Surrogate-model predictions

According to ML-hybrid DFT (HSE06), silicon substituting for hafnium complexed with lutetium substituting for hafnium in o-hafnia in Pca2_1, #29 (remark: shallow levels aren't counted) has a transition level ε(0/-) measured down from the CBM of 5 eV.
According to ML-estimated hybrid DFT (HSE06), S on O's site next to interstitial Na in bixbyite In2O3 in Ia-3 has a binding energy (Fermi level at the host's own trapped hole's level, energy released on pairing) of -1.66 eV.
According to estimated hybrid DFT (HSE06), an interstitial manganese atom complexed with a substitutional silver dopant in diamond cubic silicon in Fd-3m, #227 has a binding energy ((Ag(Si)–Mn(i))^{•} formed from Ag(Si)^{×} + Mn(i)^{•}, energy released on pairing) of 1.4 eV.
According to estimated hybrid DFT (HSE06), Hf on B's site next to Li on B's site in BN in F-43m (remark: shallow levels aren't counted) has a transition level ε(+/0) measured from the VBM of 0.84 eV.
According to ML-estimated DFT (r2SCAN), As(i) diffusion in 3C-silicon carbide (q=0) has a migration barrier of 1.73 eV.
At the ML-hybrid DFT (HSE06) level, niobium substituting for silicon complexed with gallium substituting for silicon in zinc-blende GeSi (long-range-ordered alloy) shows a binding energy ((Ga(Si)–Nb(Si))^{×} formed from Ga(Si)′ + Nb(Si)^{•}, energy released on pairing) of 0.31 eV.
At the estimated DFT (r2SCAN) level, B migration by the interstitial mechanism in ZrO2 in P42/nmc (tetragonal, charge -1) shows a migration barrier of 1.62 eV.
At the ML-predicted hybrid DFT (HSE06) level, an interstitial nickel atom complexed with antimony substituting for tin in rutile stannic oxide in P4_2/mnm, #136 (remark: shallow levels aren't counted) shows a transition level ε(2+/+) measured from the VBM of 2.02 eV.